Throughout this document, values are a machine-learned model's estimates of what the named functional would produce, not calculations or measurements. Some random noise has been added.

For BAs (F-43m) in which an empty As lattice site has captured one Li atom in an interstitial position, the pair binding energy (neutral charge states, negative if unbound) expected from ML-HSE06 is 1.93 eV.
The ML-HSE06 defect-defect binding energy for substitutional Be on the Zn site directly beside Ga at a site normally held by Zn in ZnTe (remark: all defects neutral) is about 1.0 eV.
The table lists the ML-r2SCAN+rVV10 work of separation for Ba(110) on Zr-ended aluminium diboride-type ZrB2(0001) with a sheet density of 7.7e14 Zr atoms per cm² where the two meet (remark: this method has passed no lab check, and failed one on pairs that react) as 1.6 J/m2.
Within ML-HSE06, the defect-pair binding energy for a complex of one Ru atom in place of a host Si atom and an empty C lattice site at nearest-neighbour separation in SiC (F-43m) (remark: all defects neutral) comes to 2.8 eV.
The predicted binding energy for the Ru interstitial in the first coordination shell of the Au-on-Zr substitution in monoclinic ZrO2 (remark: all defects neutral), using ML-HSE06, is 4.4 eV.
The ML-r2SCAN+rVV10 value of the work of adhesion (energy per area to part the interface into relaxed surfaces, leaving the impurity where the energy is lower) for the Co(0001)/ScPO4(100) (zircon structure) junction incorporating a sheet density of 6.6e14 O atoms per cm² (remark: this method failed a lab check: a work of adhesion's change between two substrates) is 0.32 J/m2.
We report the ML-HSE06 attachment energy (one extra neutral interstitial joining a neutral cluster, positive if bound) for the complex formed when an extra H atom between lattice sites joins a complex of one vacancy and one Zn on adjoining lattice sites in germanium as 2.23 eV.
In ML-HSE06, the neutral-pair binding energy (positive when the pair is more stable than its separate neutral parts) associated with Re on the Ga sublattice with Sb substituting for N as its nearest neighbour in GaN (P63mc) is about 2.0 eV.
The entry for Sn on a host lattice site next to Na on a host lattice site in Ge (Fd-3m) records the ML-HSE06 association energy (energy released on pairing, with all species neutral) as 1.12 eV.
At the ML-HSE06 level, the pairing energy (isolated neutral defects minus neutral pair, positive if bound) for a pair of adjacent defects in BN (F-43m) comprising a single Zr atom replacing B and Na occupying one B site is 4.4 eV.
The ML-HSE06 functional places the pair binding energy (neutral charge states, negative if unbound) for a defect pair in SiGe (F-43m) with one Fe atom in place of a host Si atom next to Au occupying one Si site at 0.80 eV.
ML-HSE06 | Sr on the Ge sublattice and H on the Ge sublattice side by side in SiGe, ordered as zinc blende (the real alloy is random) | neutral-pair binding energy | 2.56 eV
